Values estimated by a neural network (not first-principles results):

Au9O2Ru (space group P4/mmm, tetragonal) by ML-r2SCAN meta-GGA => plasma frequency 3.63 eV
Al12Hf3Ni (space group P4/mmm, tetragonal) by ML-r2SCAN meta-GGA => plasma frequency 4.65 eV
La2V2Li (space group P-6m2) by ML-r2SCAN+rVV10 => plasma frequency 2.30 eV
Bi3GeTl4 (space group P3m1, trigonal) by ML-r2SCAN meta-GGA => plasma energy ħω_p (r2SCAN) 3.42 eV
B4Mg2Ru5 (space group Pbam, orthorhombic) by ML-r2SCAN meta-GGA => plasma frequency 3.36 eV
La3NSb (space group P4/mbm, tetragonal) by ML-r2SCAN+rVV10 => plasma frequency 3.79 eV
Mn2Nb3Si6Ti (space group P6_3/mmc, hexagonal) by ML-r2SCAN meta-GGA => plasma frequency 2.14 eV
Sr5Zn (space group Pnma, orthorhombic) by ML-r2SCAN meta-GGA => plasma frequency 1.79 eV